Surrogate-model predictions.

Calculations on Sc4NiC2Sn (P-6m2) with ML-DFT (r2SCAN) yield an ω_p of 3.48 eV.
With ML-DFT (r2SCAN), we obtain for Mn4N3Y2Zn3 (C2/c) an ω_p of 1.61 eV.
With ML-DFT (r2SCAN), we obtain for Al2Ca4LaPoZn2 (Amm2) an ω_p of 2.31 eV.
Calculations on Gd4SSi3 (I4/mmm) with ML-DFT (r2SCAN) yield an ω_p of 3.05 eV.
With ML-r²SCAN, from the Fermi surface, we obtain for CoCu21Pt2 (P312) an average plasma frequency ω_p of 4.96 eV.
With ML-DFT (r2SCAN), we obtain for Ca2NiSi3 (Fmmm) an ω_p of 3.41 eV.
With ML-DFT (r2SCAN), we obtain for Ti8C2N (C2/m) an ω_p of 2.24 eV.
Calculations on Tb6RhPd2 (P-62m) with ML-r²SCAN+rVV10 yield an ω_p of 2.30 eV.